The (1 0 0) face of Sn<sub>2</sub>MnSr<sub>3</sub>O<sub>9</sub> (P2<sub>1</sub>, no. 4) was studied in ML-r2SCAN+U, where its ionisation energy equals 6.02 eV.